Machine-learning estimates, not calculations

With estimated r2SCAN+rVV10, we obtain for the LaRh₂(111)/Sb₂Te₂Se(0001) interface (remark: this method failed a lab check: work of separation) a work per unit area to separate the interface into two free surfaces of 1.42 J/m^2.
Calculations on the TaNi₃(100)/AuSn₄(001) interface with estimated r2SCAN+rVV10 yield a work per unit area to separate the interface into two free surfaces of 2.58 J/m^2.
Calculations on the Co₃O₄(100)/ZnGeAs₂(100) interface with estimated r2SCAN+rVV10 yield a work per unit area to separate the interface into two free surfaces of 2.36 J/m^2.
With estimated r2SCAN+rVV10, we obtain for LiF(110) covered by Pt(111) (remark: this method failed a lab check: a work of adhesion's change between two substrates) a reversible work per unit area to separate the interface into two free surfaces of 0.62 J/m^2.
Calculations on the Tc(10-11)/cubic ZnS(100) interface with estimated r2SCAN+rVV10 (remark: this method failed a lab check: work of separation) yield a work per unit area to separate the interface into two free surfaces of 2.69 J/m^2.
With estimated r2SCAN+rVV10, we obtain for the Cu₂SnTe₃(010)/Bi₂Te₂S(0001) interface (remark: this method failed a lab check: work of separation) a work per unit area to separate the interface into two free surfaces of 0.22 J/m^2.
Calculations on the rhombohedral LaAlO₃(10-14)/PbSe(110) interface with estimated r2SCAN+rVV10 yield a work per unit area to separate the interface into two free surfaces of 0.69 J/m^2.
Calculations on the Rh(111)/HgF₂(111) interface with estimated r2SCAN+rVV10 (remark: this method failed a lab check: work of separation) yield a work per unit area to separate the interface into two free surfaces of 1.53 J/m^2.
With estimated r2SCAN+rVV10, we obtain for Fm-3m NbN(100) on P4/mcc NbTe4(100) a work per unit area to separate the interface into two free surfaces of 0.96 J/m^2.
Calculations on the Ba₃P₄(010)/Sr₂NBr(10-14) interface with estimated r2SCAN+rVV10 yield a work per unit area to separate the interface into two free surfaces of 0.48 J/m^2.
Calculations on the YB₆(110)/LuPd(110) interface with estimated r2SCAN+rVV10 yield a work per unit area to separate the interface into two free surfaces of 2.82 J/m^2.
With estimated r2SCAN+rVV10, we obtain for the InTe(110)/Ag₂SiO₃(011) interface (remark: this method failed a lab check: work of separation) a work per unit area to separate the interface into two free surfaces of 1.42 J/m^2.
Calculations on the CdZnTe₂(100) [zincblende (110)]/Cu₂GeSe₃(010) interface with estimated r2SCAN+rVV10 yield a work per unit area to separate the interface into two free surfaces of 0.33 J/m^2.
With estimated r2SCAN+rVV10, we obtain for the MoSi₂(110)/IrO₂(100) interface a work per unit area to separate the interface into two free surfaces of 3.22 J/m^2.
Calculations on the WSi₂(001)/K₂Pt(111) interface with estimated r2SCAN+rVV10 (remark: this method failed a lab check: work of separation) yield a work per unit area to separate the interface into two free surfaces of 1.91 J/m^2.
With estimated r2SCAN+rVV10, we obtain for the ScB₁₂(111)/NdMg₂(111) interface a work per unit area to separate the interface into two free surfaces of 3.86 J/m^2.
Calculations on the Sc₃InN(110)/YIr₂(110) interface with estimated r2SCAN+rVV10 yield a work per unit area to separate the interface into two free surfaces of 3.6 J/m^2.
Calculations on the YbSi₂(11-20)/Hf₂S(10-12) interface with estimated r2SCAN+rVV10 yield a work per unit area to separate the interface into two free surfaces of 2.48 J/m^2.
Calculations on the Sb(0001)/TbHg(111) interface with estimated r2SCAN+rVV10 yield a work per unit area to separate the interface into two free surfaces of 1.99 J/m^2.
With estimated r2SCAN+rVV10, we obtain for the Sn(100)/ErNiSb(110) interface (remark: this method failed a lab check: work of separation) a work per unit area to separate the interface into two free surfaces of 1.56 J/m^2.
Calculations on the Ti₃AlC(100)/hexagonal Co(0001) interface with estimated r2SCAN+rVV10 yield a work per unit area to separate the interface into two free surfaces of 4.22 J/m^2.
With estimated r2SCAN+rVV10, we obtain for polar orthorhombic hafnia-structured HfO₂(110) covered by Os(0001) (remark: this method failed a lab check: a work of adhesion's change between two substrates) a reversible work per unit area to separate the interface into two free surfaces of 1.93 J/m^2.
Calculations on Fd-3m LaRh2(110) on Pnma Sb2S3(100) with estimated r2SCAN+rVV10 (remark: this method failed a lab check: work of separation) yield a work per unit area to separate the interface into two free surfaces of 2.37 J/m^2.
With estimated r2SCAN+rVV10, we obtain for the RbBr(100)/cubic LaAlO₃(100) interface a work per unit area to separate the interface into two free surfaces of 0.43 J/m^2.